Machine-learning estimates, not calculations

4H-SiC, vanadium interstitial adjacent to a C vacancy | ML-estimated HSE06 | binding energy of the complex (Fermi level at the valence band maximum, positive if bound): -0.72 eV
Si, Fe_i–Pt_Si pair | ML-predicted HSE06 (remark: shallow levels aren't counted) | acceptor ionization energy (0/−): 0.93 eV